Machine-learning estimates for known or invented materials (not first-principles results).

Ca₂In₂O₂S₃ [C2/m] by ML-DFT-r2SCAN → electron effective mass m* 0.3 m0
CrSnS3 [R-3] by ML-r²SCAN+rVV10 → electron effective mass m* 1.0 m0
FeGeHSr [P3m1] by ML-DFT-r2SCAN → electron effective mass m* 1.5 m0
C₁₂H₁₇WS [P2₁] by ML-r²SCAN+rVV10 → electron effective mass m* 9 m0
NaBiCo2F8 [Cmmm] by ML-r²SCAN+U → electron effective mass m* 3 m0
AlLi₆NaO₉Pt₂ [C2] by ML-DFT-r2SCAN → electron effective mass m* 2.4 m0
FeK₂Mn₃S₆ [C222₁] by ML-DFT-r2SCAN → electron effective mass m* 6 m0
AcSe₂Tl [R3̄m] by ML-r²SCAN+rVV10 → electron effective mass m* 0.8 m0
C₃₈H₃₂F₂N₂Si₂ [P1̄] by ML-r²SCAN+rVV10 → electron effective mass m* 6 m0
Ca₃Mg₃Mo₂N₈ [I4̄3m] by ML-DFT-r2SCAN → electron effective mass m* 1.5 m0
Na2SrVO(PO4)2 [Pnma] by ML-r²SCAN+U → electron effective mass m* 15 m0
Sn4P7H21C14O15 [P-1] by ML-r²SCAN+rVV10 → electron effective mass m* 3 m0